Estimates from a network trained on simulations for materials that may not exist

Crystal; Space group; Method; Remark; Result
amorphous In22Se59Zn5S14; -; ML-r²SCAN; a learned potential made the glass; ε_s 15.3
Ni4Cu4Ga; I4/mmm; ML-r²SCAN; -; K_0 185 GPa
(0 1 0) Ti5Sn4 surface; Pnma; ML-r²SCAN; -; surface energy per unit area 1.25 J/m2
Rb2Li2TeSe; P3m1; ML-r2SCAN+rVV10; -; electron effective mass 0.29 mₑ